Estimated by a model fitted to DFT

| Formula | Functional | Remark | Work of separation [J m⁻²] |
|---|---|---|---|
| TaO₂(100) deposited on PdCu₃(110) | ML-estimated r²SCAN+rVV10 | - | 1.01 |
| SrGa₄(112) deposited on Li(100) | ML-estimated r²SCAN+rVV10 | - | 1.3 |
| Ir(100) deposited on LaZn₅(112̄1) | ML-estimated r²SCAN+rVV10 | - | 4.51 |
| Fm-3m TiN(100) on P213 RuGe(100) | ML-estimated r²SCAN+rVV10 | this method failed a lab check: work of separation | 2.13 |
| Bi(0001) deposited on BaSi₂O₅(100) | ML-estimated r²SCAN+rVV10 | this method failed a lab check: work of separation | 0.25 |
| NbIr₃(111) deposited on TaB₂(0001) | ML-estimated r²SCAN+rVV10 | - | 5.78 |
| Pm-3n V3Ge(111) on Fd-3m LiZn(111) | ML-estimated r²SCAN+rVV10 | - | 2.31 |
| Fm-3m Cu(110) on Ibam SiSe2(010) | ML-estimated r²SCAN+rVV10 | this method failed a lab check: work of separation | 0.66 |
| P6/mmm NbB2(0001) on Fm-3m SrCl2(111) | ML-estimated r²SCAN+rVV10 | this method failed a lab check: work of separation | 0.69 |
| TiSi₂(021) [Cmcm] deposited on Pt(100) | ML-estimated r²SCAN+rVV10 | - | 5.05 |
| MoB₂(011̄2) (rhombohedral MoB₂ structure) with a Fe(110) overlayer | ML-estimated r²SCAN+rVV10 | this method has passed no lab check, and failed one on pairs that react | 4.13 |
| AuZn(111) deposited on YRh₂(111) | ML-estimated r²SCAN+rVV10 | - | 3.2 |
| Im-3m Na(100) on I41/amd BaCu2O2(001) | ML-estimated r²SCAN+rVV10 | this method failed a lab check: work of separation | 1.02 |
| HfS₂(0001) deposited on Ca₂PI(101̄4) | ML-estimated r²SCAN+rVV10 | - | 0.39 |
| Mg₂Ge(111) deposited on hexagonal CdSe(0001)A | ML-estimated r²SCAN+rVV10 | - | 1.08 |
| ZrPtGe(100) deposited on Hf₃Te₂(001) | ML-estimated r²SCAN+rVV10 | - | 1.59 |